Machine-learned estimates follow: all values approximate what the named method would give, and none is a calculation or measurement. Some random noise has been added.

Density functional theory with estimated r2SCAN puts the best-site segregation energy for the Cu interstitial placed at the Ti2Ga3-on-Ge(111) interface (remark: an idealized interface) at about -1.5 eV.
The estimated r2SCAN segregation energy per dopant atom for Be on the Si sublattice at the interface of SiGe(001) with an overlayer of ZrNi2Ga (remark: an idealized interface) is -0.9 eV.
For interstitial Hf at the interface between Pt2Si and Si(111) (remark: an idealized interface), estimated r2SCAN gives the interface segregation energy as about -2.76 eV.
Method: estimated r2SCAN; property: interfacial dopant segregation energy; structure: a single Cu interstitial at the interface that Si(001) forms with amorphous Al2O3 (remark: an idealized interface; a learned potential made the glass); value: about -0.9 eV.
We consider an interface between Ta3Sn and Si(110) containing substitutional C (remark: an idealized interface), for which the estimated r2SCAN interfacial dopant segregation energy is -1.14 eV.
The estimated r2SCAN number for the segregation energy (energy change on moving the dopant from inside the semiconductor to its most stable interface site) of a single H interstitial at the Ge(001) face beneath a layer of amorphous Lu0.8Nb0.2O1.7 (remark: an idealized interface; a learned potential made the glass) is -0.61 eV.
Estimated r2SCAN puts the bulk-to-interface segregation energy for the amorphous Al0.6Si0.4O1.7/Si(001) heterointerface hosting a single Ag interstitial (remark: an idealized interface; a learned potential made the glass) at about -1.68 eV.
The predicted segregation energy (negative when the best interface site is more stable than a site inside the semiconductor) for a single As atom replacing Ge in the interfacial region of Gd3Si5 (AlB2 type with ordered vacancies)/Ge(111) (remark: an idealized interface), using estimated r2SCAN, is -1.31 eV.
For substitutional Sb located at the Si(001)/Pd5B2 boundary (remark: an idealized interface), the interfacial dopant segregation energy expected from estimated r2SCAN is -1.3 eV.
The estimated r2SCAN value of the dopant segregation energy (best interface site relative to the semiconductor interior, negative if the interface is preferred) for the Zn_i defect placed at the Al-on-SiGe(110) interface (remark: an idealized interface) is about -1.7 eV.
The entry for an extra Cr atom between lattice sites at the boundary between Si(001) and a film of amorphous Ga0.7La0.3O1.5 (remark: an idealized interface; a learned potential made the glass) records the estimated r2SCAN energy of segregation (dopant at the optimal interface site minus dopant in the semiconductor) as -0.13 eV.
For a system consisting of an extra vanadium atom between lattice sites at the PdGe/Si(111) interface (remark: an idealized interface), the estimated r2SCAN interface segregation energy (lowest-energy interface site minus semiconductor bulk site) is about -1.5 eV.
Within the estimated r2SCAN approximation, the best-site segregation energy (interface minus semiconductor interior) for the ZrGe2/Ge(001) interface with the Zr_i defect (remark: an idealized interface) takes the value -3.57 eV.
